Surrogate-model predictions

Calculations on Cd on B's site next to Li on B's site in h-BN with estimated HSE06 (remark: shallow levels aren't counted) yield a location of ε(+1/0) above the valence band edge of 0.77 eV. Calculations on substitutional titanium on the hafnium sublattice beside sodium at a hafnium site in monoclinic HfO2 in P21/c with ML-predicted HSE06 (remark: shallow levels aren't counted) yield a location of ε(-3/-4) above the valence band edge of 4.68 eV. Calculations on a nearest-neighbor pair of a Si vacancy and a P_C substitution in 3C-SiC in F-43m with ML-HSE06 (remark: shallow levels aren't counted) yield a 0/-1 ionization level above the VBM of 1.8 eV. Calculations on the Na_Si-C_i complex in α-quartz SiO2 with estimated HSE06 (remark: shallow levels aren't counted) yield a 0/-1 thermodynamic level (from VBM) of 3.13 eV. Calculations on a pair made of a vanadium interstitial defect and a substitutional N impurity at the O site in corundum (Al$_2$O$_3$) with estimated HSE06 hybrid DFT (remark: shallow levels aren't counted) yield an E(-/2-) - E$_{VBM}$ of 7.81 eV. Calculations on a complex of Hf on the Si site and Y substituting for Si in zircon (ZrSiO4) with surrogate HSE06 (remark: shallow levels aren't counted) yield a thermodynamic charge transition level (0/-1) from the valence band of 1.08 eV. With ML-predicted HSE06, we obtain for a complex of Pt occupying one C site and substitutional Se on the C site at nearest-neighbour separation in diamond (remark: shallow levels aren't counted) a ε(-1/-2) above the valence band maximum of 5.15 eV. With estimated HSE06, we obtain for Ga on Te's site next to K on Cd's site in zinc-blende CdTe (remark: shallow levels aren't counted) a ε(+2/0) above the valence band maximum of 0.43 eV. Calculations on Sn incorporated on the Al sublattice neighboring the vanadium interstitial in wurtzite aluminium nitride with surrogate HSE06 (remark: shallow levels aren't counted) yield an acceptor ionization energy (0/−) of 4.75 eV. Calculations on an empty Ga lattice site in the first coordination shell of Li substituting for Ga in wurtzite GaN with estimated HSE06 (remark: shallow levels aren't counted) yield a 0/-1 level relative to the VBM of 1.27 eV. Calculations on a nearest-neighbor pair of selenium at an oxygen site and manganese replacing a gallium atom in β-Ga2O3 with estimated HSE06 (remark: shallow levels aren't counted) yield a +2/+1 charge-state transition energy above the VBM of 1.36 eV. Calculations on La on Hf's site next to Zn on Hf's site in Hf0.5Zr0.5O2 in hafnia's polar orthorhombic form, with Hf and Zr in alternate (001) planes with estimated HSE06 (remark: shallow levels aren't counted) yield a +2/+1 ionization level above the VBM of 0.38 eV.